Bi₄FeSe₇ [C2/m] | ML-DFT-r2SCAN | mean electron effective mass 0.3 electron masses
InCrF5 [Immm] | ML-r2SCAN+U | mean electron effective mass 0.7 electron masses
CaCu₂O₄ [I4₁/amd] | ML-DFT-r2SCAN | mean electron effective mass 1.6 electron masses
CsNpSe₃ [P1̄] | ML-r2SCAN+rVV10 | mean electron effective mass 5 electron masses
AlF₁₂FeGa₂ [P1̄] | ML-DFT-r2SCAN | mean electron effective mass 44 electron masses
Ag₅O₄Y [Iba2] | ML-DFT-r2SCAN | mean electron effective mass 0.7 electron masses
HfTi2B4N4O6 [P-1] | ML-DFT-r2SCAN | mean electron effective mass 2.3 electron masses
Mg₄O₁₀Te₃ [P1̄] | ML-DFT-r2SCAN | mean electron effective mass 1.8 electron masses